Machine-learning estimates, not calculations

With surrogate r²SCAN+rVV10, we obtain for ZnTe (110) covered by hexagonal NbN (10-12) (remark: this method failed a lab check: work of separation) a work of separation per unit area of 2 J/m².
Calculations on I41md TaP(103) on P63/mmc Cd(10-11) with surrogate r²SCAN+rVV10 yield a work of separation per unit area of 1.4 J/m².
Calculations on Sr3Ti2O7 (001) covered by ZrC (100) with surrogate r²SCAN+rVV10 (remark: this method failed a lab check: work of separation) yield a work of separation per unit area of 0.8 J/m².
With surrogate r²SCAN+rVV10, we obtain for LiBr (100) covered by Bi2Ti4O11 (100) a work of separation per unit area of 0.3 J/m².
Calculations on Tm (10-10) covered by Ta2N (10-10) with surrogate r²SCAN+rVV10 yield a work of separation per unit area of 3.6 J/m².
With surrogate r²SCAN+rVV10, we obtain for hexagonal GaN (11-20) covered by Ho (10-10) (remark: this method failed a lab check: work of separation) a work of separation per unit area of 3 J/m².
With surrogate r²SCAN+rVV10, we obtain for P4/mbm YB4(110) on Fd-3m Ge(111) (remark: this method failed a lab check: work of separation) a work of separation per unit area of 2.9 J/m².
Calculations on Pnma YF3(010) on F-43m AlSb(110) with surrogate r²SCAN+rVV10 yield a work of separation per unit area of 0.5 J/m².
With surrogate r²SCAN+rVV10, we obtain for Pd3Sn (110) covered by TaNi2 (110) a work of separation per unit area of 3.9 J/m².
Calculations on Gd3NbO7 (010) covered by SrZnF4 (001) with surrogate r²SCAN+rVV10 yield a work of separation per unit area of 1.4 J/m².
With surrogate r²SCAN+rVV10, we obtain for I4/mcm Ta2B(001) on I41/amd YSi2(001) a work of separation per unit area of 4.7 J/m².
With surrogate r²SCAN+rVV10, we obtain for Fm-3m NaBr(100) on F-43m BeS(100) a work of separation per unit area of 0.4 J/m².
Calculations on As2Se3 (010) covered by Cu2HgSiTe4 (110) with surrogate r²SCAN+rVV10 yield a work of separation per unit area of 0.3 J/m².
With surrogate r²SCAN+rVV10, we obtain for Ba2NF (0001) covered by NbSe2 (0001) (remark: this method failed a lab check: work of separation) a work of separation per unit area of 0.7 J/m².
With surrogate r²SCAN+rVV10, we obtain for R-3 MgPSe3(0001) on Fm-3m KBr(100) a work of separation per unit area of 0.2 J/m².
Calculations on AlNbO4 (001) covered by Ni (100) with surrogate r²SCAN+rVV10 (remark: this method failed a lab check: work of separation) yield a work of separation per unit area of 1.1 J/m².
With surrogate r²SCAN+rVV10, we obtain for Pm-3m Po(100) on P63/mmc BN(0001) (remark: this method failed a lab check: work of separation) a work of separation per unit area of 0.4 J/m².
With surrogate r²SCAN+rVV10, we obtain for P4mm PbTiO3(210) on Fm-3m PbS(110) a work of separation per unit area of 0.8 J/m².
With surrogate r²SCAN+rVV10, we obtain for Na2Te (111) covered by Sr3P2O8 (0001) a work of separation per unit area of 0.9 J/m².
With surrogate r²SCAN+rVV10, we obtain for Cmcm ZrSi2(010) on Pmn21 Cu2MgSiS4(010) (remark: this method failed a lab check: work of separation) a work of separation per unit area of 1.5 J/m².
Calculations on BiOBr (001) covered by Os (10-10) with surrogate r²SCAN+rVV10 (remark: this method failed a lab check: work of separation) yield a work of separation per unit area of 0.6 J/m².
With surrogate r²SCAN+rVV10, we obtain for TmOI (001) covered by Li3N (11-20) a work of separation per unit area of 0.6 J/m².
Calculations on Rh (100) covered by Cu2SnTe3 (010) with surrogate r²SCAN+rVV10 yield a work of separation per unit area of 2.5 J/m².
Calculations on MgGeP2 (110) covered by Ti5Al2C3 (0001) with surrogate r²SCAN+rVV10 (remark: this method failed a lab check: work of separation) yield a work of separation per unit area of 3.2 J/m².